Properties predicted by machine learning for known or invented materials (not simulated directly)

With ML-HSE06 + spin-orbit coupling, we obtain for Si0.875Sn0.125/Si0.625Ge0.3125Sn0.0625 grown on Si0.125Ge0.875(001) (remark: this method failed a lab check) a conduction-band offset (Si0.625Ge0.3125Sn0.0625 minus Si0.875Sn0.125) of 0.12 eV.

With ML-HSE06 + spin-orbit coupling, we obtain for In0.3125Ga0.6875As0.1875Sb0.8125/Al0.625Ga0.375As0.0625Sb0.9375 grown on InAs(110) (remark: this method failed a lab check) a conduction-band offset (Al0.625Ga0.375As0.0625Sb0.9375 minus In0.3125Ga0.6875As0.1875Sb0.8125) of 0.67 eV.

With ML-HSE06 + spin-orbit coupling, we obtain for Al0.75Ga0.25As/Si0.0625Ge0.9375 grown on Si(001) (remark: this method failed a lab check) a conduction-band offset (Si0.0625Ge0.9375 minus Al0.75Ga0.25As) of 0.12 eV.

With ML-HSE06 + spin-orbit coupling, we obtain for InP/Zn0.125Mg0.875Se on InAs(001) (remark: this method failed a lab check) a conduction-band offset (Zn0.125Mg0.875Se minus InP) of 0.81 eV.

With ML-HSE06 + spin-orbit coupling, we obtain for In0.5625Ga0.4375P/MgS0.8125Se0.1875 grown on GaAs(001) (remark: this method failed a lab check) a conduction-band offset (MgS0.8125Se0.1875 minus In0.5625Ga0.4375P) of 0.46 eV.

Calculations on In0.875Al0.125As0.3125P0.6875/GaAs0.125Sb0.875 on InP(001) with ML-HSE06 + spin-orbit coupling (remark: this method failed a lab check) yield a conduction-band offset (GaAs0.125Sb0.875 minus In0.875Al0.125As0.3125P0.6875) of 0.45 eV.

With ML-HSE06 + spin-orbit coupling, we obtain for Ga0.6875Al0.3125As0.6875Sb0.3125/InAs grown on GaSb(001) (remark: this method failed a lab check) a conduction-band offset (InAs minus Ga0.6875Al0.3125As0.6875Sb0.3125) of -0.61 eV.

Calculations on Al0.5625Ga0.4375P/In0.1875Al0.8125P grown on GaAs0.625P0.375(001) with ML-HSE06 + spin-orbit coupling (remark: this method failed a lab check) yield a conduction-band offset (In0.1875Al0.8125P minus Al0.5625Ga0.4375P) of -0.04 eV.